Estimates, from a fitted model

Columns: ML-estimated enthalpy of formation [eV/atom]; ML-estimated coefficient of thermal conductivity [W/(cm K)]; ML-estimated Debye temperature [K]
NaAgSe: -0.68 0.0078 215
RbPSe2: -0.68 0.0105 146
Al2C2O2: -1.63 0.217 740
Na3Nb2O8Pr: -2.84 0.0144 388
Zn2Si: -0.06 0.085 413
Sn3S2O8: -1.57 0.0267 256
V6Ca8NiWO27: -2.84 0.0239 455
SrSH2O5: -1.98 0.0135 361